ML estimates for known or invented materials (not simulated directly)

[an ML model of a dielectric-dependent hybrid+SOC] Pb0.5Ca0.5ZrO3/Sr0.5Ba0.5TiO3 heterojunction (substrate: Ba0.5Pb0.5HfO3(001)) (remark: this method failed a lab check): VBO (Ca0.5Pb0.5ZrO3 relative to Ba0.5Sr0.5TiO3) = 0.44 eV
[an ML model of a dielectric-dependent hybrid+SOC] YLu0.75Ga0.25O3/KTaO3 heterojunction (substrate: BiSc0.25In0.75O3(001)) (remark: this method failed a lab check): VBO (YGa0.25Lu0.75O3 relative to KTaO3) = 0.22 eV
[an ML model of a dielectric-dependent hybrid+SOC] β-Ga0.5Al1.5O3/β-Al0.75In0.5Ga0.75O3 heterojunction (substrate: β-AlGaO3(001)) (remark: this method failed a lab check): VBO (β-Al1.5Ga0.5O3 relative to β-Al0.75In0.5Ga0.75O3) = -0.53 eV
[an ML model of a dielectric-dependent hybrid+SOC] β-Al0.75In0.5Ga0.75O3/β-Al1.5In0.5O3 on β-Al0.75In0.5Ga0.75O3(−201) (remark: this method failed a lab check): VBO (β-Al0.75In0.5Ga0.75O3 relative to β-Al1.5In0.5O3) = 0.36 eV
[an ML model of a dielectric-dependent hybrid+SOC] SrTi0.25Hf0.75O3/Ba0.5Sr0.5Zr0.75Sn0.25O3 heterojunction (substrate: BaSnO3(001)) (remark: this method failed a lab check): VBO (SrHf0.75Ti0.25O3 relative to Ba0.5Sr0.5Zr0.75Sn0.25O3) = 0.29 eV
[an ML model of a dielectric-dependent hybrid+SOC] SrHfO3/LaScO3 heterojunction (substrate: K0.5Ag0.5NbO3(001)) (remark: this method failed a lab check): VBO (SrHfO3 relative to LaScO3) = -0.55 eV
[an ML model of a dielectric-dependent hybrid+SOC] PbHfO3/KNbO3 heterojunction (substrate: SrTiO3(001)) (remark: this method failed a lab check): VBO (PbHfO3 relative to KNbO3) = 0.93 eV
[an ML model of a dielectric-dependent hybrid+SOC] KTa0.25Nb0.75O3/SrSnO3 on Ba0.5Pb0.5TiO3(001) (remark: this method failed a lab check): VBO (KTa0.25Nb0.75O3 relative to SrSnO3) = 0.64 eV